Machine-learning estimates, not calculations

| compound | theory | remark | work of separation [J/m²] |
|---|---|---|---|
| ZrRh3(100) [Pm-3m]/InS(100) [Pnnm] | ML-estimated r²SCAN+rVV10 | this method failed a lab check: work of separation | 2.38 |
| In(101) [I4/mmm]/YCo5(11-21) [P6/mmm] | ML-estimated r²SCAN+rVV10 | - | 2.79 |
| Nb5Ge3(211) [I4/mcm]/BaMoO4(101) [I41/a] | ML-estimated r²SCAN+rVV10 | this method failed a lab check: work of separation | 1.1 |
| Nb(110) [Im-3m]/HgF2(110) [Fm-3m] | ML-estimated r²SCAN+rVV10 | this method failed a lab check: work of separation | 4.76 |
| KF(100) [Fm-3m]/BaZrO3(100) [Pm-3m] | ML-estimated r²SCAN+rVV10 | - | 0.88 |
| MoP(10-11) [P-6m2]/LaSeF(10-12) [P63/mmc] | ML-estimated r²SCAN+rVV10 | this method failed a lab check: work of separation | 1.44 |
| LaB6(111) [Pm-3m]/SrTl(111) [Pm-3m] | ML-estimated r²SCAN+rVV10 | - | 1.6 |
| P6/mmm AlB2(10-12) on P3121 BaZnO2(01-12) | ML-estimated r²SCAN+rVV10 | this method failed a lab check: work of separation | 1.64 |
| Na(110) [Im-3m]/RuB2(110) [Pmmn] | ML-estimated r²SCAN+rVV10 | - | 1.98 |
| ThP(100) [Fm-3m]/MgGeAs2(110) [I-42d] | ML-estimated r²SCAN+rVV10 | this method failed a lab check: work of separation | 1.21 |
| CuZn(110) on ζ-Fe2N-type V2C(110) | ML-estimated r²SCAN+rVV10 | this method has passed no lab check, and failed one on pairs that react | 3.28 |
| P6/mmm NbAu2(10-10) on Pm-3n Mo3Ge(100) | ML-estimated r²SCAN+rVV10 | - | 5.07 |
| Hf(10-10) [P63/mmc]/YSb(100) [Fm-3m] | ML-estimated r²SCAN+rVV10 | - | 2.05 |
| Be(0001) [P63/mmc]/MgO(100) [Fm-3m] | ML-estimated r²SCAN+rVV10 | this method failed a lab check: work of separation | 0.62 |
| WC(10-10) [P-6m2]/GdSb(100) [Fm-3m] | ML-estimated r²SCAN+rVV10 | - | 2.46 |
| LaRu2(111) [Fd-3m]/Co2B(110) [I4/mcm] | ML-estimated r²SCAN+rVV10 | - | 3.71 |
| Os(0001) [P63/mmc]/Ni3B(010) [Pnma] | ML-estimated r²SCAN+rVV10 | - | 5.35 |
| ScSe(100) [Fm-3m]/InBi(001) [P4/nmm] | ML-estimated r²SCAN+rVV10 | - | 0.52 |
| MnAl(001) [P4/mmm]/KAuO2(010) [Pmmm] | ML-estimated r²SCAN+rVV10 | this method failed a lab check: work of separation | 0.24 |
| BaO2(001) [I4/mmm]/SnO(001) [P4/nmm] | ML-estimated r²SCAN+rVV10 | - | 0.37 |
| P6/mmm HfB2(10-11) on Cmcm NiB(010) | ML-estimated r²SCAN+rVV10 | - | 3.55 |
| Mo2N(101) [I41/amd]/CaCl2(110) [Pnnm] | ML-estimated r²SCAN+rVV10 | this method failed a lab check: work of separation | 0.92 |
| TiGe2(111) [Fddd]/MgGeP2(110) [I-42d] | ML-estimated r²SCAN+rVV10 | this method failed a lab check: work of separation | 1.3 |
| AuSn(0001) [P63/mmc]/Sr2NBr(10-14) [R-3m] | ML-estimated r²SCAN+rVV10 | this method failed a lab check: work of separation | 1.2 |
| LaB6(111) [Pm-3m]/Ti2AlN(0001) [P63/mmc] | ML-estimated r²SCAN+rVV10 | - | 3.99 |
| TaN(11-20) [P-6m2]/Pd4Se(100) [P-421c] | ML-estimated r²SCAN+rVV10 | - | 4.05 |
| NiAl(110) on ζ-Fe2N-type W2C(111) | ML-estimated r²SCAN+rVV10 | this method has passed no lab check, and failed one on pairs that react | 3.09 |
| P4/nmm Ba2OTe(001) on P21/c TaON(100) | ML-estimated r²SCAN+rVV10 | - | 0.76 |
| W2C(010) [Pbcn]/Co(10-11) [P63/mmc] | ML-estimated r²SCAN+rVV10 | - | 4.65 |
| Pb(001) on scheelite-type CaWO4(112) | ML-estimated r²SCAN+rVV10 | this method failed a lab check: a work of adhesion's change between two substrates | 0.38 |
| TaB2(10-11) [P6/mmm]/Na2Te(111) [Fm-3m] | ML-estimated r²SCAN+rVV10 | this method failed a lab check: work of separation | 0.67 |
| Pt(111) [Fm-3m]/Pt3Si(11-1) [C2/m] | ML-estimated r²SCAN+rVV10 | - | 3.85 |